{"compound": "Y3CuSi3", "space_group": "C2/m", "system": "Cu and Si on each other's sites, charge: 0", "method": "ML-r2SCAN", "energy cost of swapping two nearby atoms [eV]": 1.1}
{"compound": "Cs2PbTe2", "space_group": "Ibam", "system": "(101) face", "method": "ML-r2SCAN", "IP [eV]": 3.7}
{"compound": "RbIn4Br5", "space_group": "I4/m", "system": "(101) face", "method": "ML-r²SCAN+rVV10", "surface energy [J m⁻²]": 0.2}
{"compound": "AgAuZn6", "space_group": "R-3", "system": "(01-12) face", "method": "ML-r2SCAN", "electron work function [eV]": 4.4}
{"compound": "LaGaO2", "space_group": "P2_1", "system": "(110) face", "method": "ML-RPBE", "energy of oxygen adsorption with the revised Perdew–Burke–Ernzerhof (RPBE) functional [eV]": -0.7}
{"compound": "amorphous Sn66Sc26W8 oxide", "method": "ML-r²SCAN+rVV10", "remark": "a learned potential made the glass", "formation energy relative to the pure elements [eV/atom]": -2.3}
{"compound": "ML PtS2 contacted by Ca2N", "method": "ML-r²SCAN+rVV10 with HSE06 band edges", "remark": "this method failed a lab check", "n-type SBH [eV]": 0.9}
{"compound": "Tb7RuI12", "space_group": "Pm-3m", "method": "ML-r²SCAN+rVV10", "remark": "4f levels left out", "predicted VBM–CBM gap [eV]": 0.0}
{"compound": "YCu5/GaAs(110) Schottky junction", "method": "ML-r²SCAN with HSE06 band edges", "remark": "this method failed a lab check", "n-type SBH [eV]": 0.5}
{"compound": "Ca2Ag7Cu3", "space_group": "P2/m", "method": "ML-r2SCAN", "plasma frequency ωp [eV]": 5.9}
{"compound": "Sr3AsO4", "space_group": "P6_3", "method": "ML-HSE06", "electronic contribution to the dielectric constant": 3.6}
{"compound": "As48S16Sb27Se9 glass", "method": "ML-r²SCAN+rVV10", "remark": "a learned potential made the glass", "formation energy relative to the pure elements [eV/atom]": 0.0}
{"compound": "Zr4Sn11TeO32", "space_group": "Fmmm", "method": "ML-r2SCAN", "r2SCAN electronic dielectric constant": 4.6}
{"compound": "Na4Fe5O10", "space_group": "P-1", "system": "(011) face", "method": "ML-r²SCAN+U", "IP [eV]": 4.5}
{"compound": "MoNi3 on AlGaAs2(001)", "method": "ML-r²SCAN with HSE06 band edges", "remark": "this method failed a lab check", "n-type SBH [eV]": 1.0}
{"compound": "junction between In0.3125Al0.6875As0.5Sb0.5 and In0.4375Al0.4375Ga0.125As on a (001) InSb substrate", "method": "ML-HSE06 with spin–orbit coupling", "remark": "this method failed a lab check", "band offset CBM(In0.4375Al0.4375Ga0.125As) − CBM(In0.3125Al0.6875As0.5Sb0.5) [eV]": -0.6}
{"compound": "Sc4Zn2Sn2O3", "space_group": "F-43m", "system": "(210) face", "method": "ML-r²SCAN+rVV10", "surface energy [J m⁻²]": 1.2}
{"compound": "KNaSeO3·3H2O", "space_group": "P31c", "system": "at 300 K", "method": "ML-r2SCAN", "isotope-pure lattice thermal conductivity (LTC) [W/mK]": 1.2}
{"compound": "Rh(001)/AlN(10−10)", "method": "ML-r²SCAN+rVV10 with HSE06 band edges", "n-type SBH [eV]": 3.4}
{"compound": "CoWO3(SeO4)", "space_group": "P21", "method": "ML-r²SCAN+U", "predicted VBM–CBM gap [eV]": 2.8}
{"compound": "Fe8CuNi6Sn2C", "space_group": "P4/nmm", "method": "ML-r2SCAN", "resistivity ρ at 300 K [uOhm cm]": 34}
{"compound": "S84Si16 glass", "method": "ML-HSE06", "remark": "a learned potential made the glass", "predicted electronic band gap ignoring tail states [eV]": 3.5}
{"compound": "Na5Zn4In2AsSe8", "space_group": "R3m", "method": "ML-HSE06", "predicted VBM–CBM gap [eV]": 1.2}
{"compound": "Pnma Co2Si(100) on R-3m Ca2AsI(10-14)", "method": "ML-r²SCAN+rVV10 with HSE06 band edges", "remark": "this method failed a lab check", "n-type SBH [eV]": 0.9}